In place of calculations or measurements, all entries below give a machine-learned model's estimate of what the named method would yield. Some random noise has been added.

Result for the first-neighbour pair formed by Y substituting for Zr and the Br_O substitutional defect in zircon, ZrSiO4 (remark: all defects neutral), surrogate HSE06 level, pairwise binding energy: 5.3 eV.
For the binding energy for the nearest-neighbour pair of Pt at an interstitial site and an interstitial Co atom in ZrO2 (P21/c) (remark: all defects neutral), the surrogate HSE06 value is -0.6 eV.
The predicted work of adhesion (energy per area to part the interface into relaxed surfaces, leaving the impurity where the energy is lower) for the Pt(001)/rutile-type RuO2(110) junction incorporating B impurities at 5.1e14 cm⁻² (remark: this method has passed no lab check, and failed one on pairs that react), using surrogate r2SCAN+rVV10, is 2.25 J/m2.
The table lists the surrogate r2SCAN relaxed separation work (lower of the values for leaving the impurity on the film or on the substrate) for a layer of Al(001) on a substrate of Ti-ended aluminium diboride-type TiB2(0001) with Al at 9.5 atoms per nm² sandwiched between them (remark: not checked against measurements) as 2.34 J/m².
Applied to the Cr(110)/Ta-ended TaN(0001) (tungsten carbide structure) stack with 2.7 atoms/nm² of N between the layers (remark: not checked against measurements), surrogate r2SCAN gives the impurity-modified work of separation as about 5.70 J/m2.
For the H_C substitutional defect immediately neighbouring Sr at a site normally held by Si in 3C-SiC, we find the surrogate HSE06 binding energy (separated minus paired, all defects neutral) to be 3.4 eV.
The pair binding strength (energy by which the neutral pair lies below its separate neutral constituents) obtained with surrogate HSE06 for one Zr atom in an interstitial position as a nearest neighbour of one Cu atom in place of a host Ge atom in quartz-type GeO2 is about 6.21 eV.
The table lists the surrogate HSE06 pair stabilization energy (energy saved by combining two neutral defects into a neutral complex) for substitutional Cu next to Zn on a host lattice site in C as 1.5 eV.
The work of separation (relaxed, with the impurity staying on whichever surface gives the lower energy) for Pd(001) on In2O3(110) (bixbyite structure) with C at a dose of 5.5e14 cm^-2 trapped beneath the film (remark: not checked against measurements), according to surrogate r2SCAN, is about 1.02 J/m2.
For the trap binding energy (last interstitial only, all species neutral, positive if trapped) of the defect in germanium made by adding a single Mn interstitial to a vacancy decorated with two Sb on adjacent substitutional sites, surrogate HSE06 yields 2.92 eV.
The segregation energy per atom (most stable interface position minus a position inside the semiconductor) that surrogate r2SCAN assigns to a single Te atom replacing Si sitting between the Yb3Ge5 film and the Si(111) surface (remark: an idealized interface) is -1.6 eV.
Turning to Au(111) in contact with Ti-ended Ti2SC(0001) (211 MAX structure) across an interface containing 0.56 ML of C (remark: this method has passed no lab check, and failed one on pairs that react), the surrogate r2SCAN+rVV10 relaxed work of adhesion amounts to 1.2 J/m².
The surrogate r2SCAN number for the interface segregation energy of interstitial B at the interface of SiGe(110) with an overlayer of VGe2 (remark: an idealized interface) is -3.1 eV.
Method: surrogate HSE06; property: defect-pair binding energy (all species neutral, positive for attraction); structure: a pair of adjacent defects in MoS2 (P63/mmc) comprising F substituting for S and one Zr atom in place of a host Mo atom; value: about 1.40 eV.
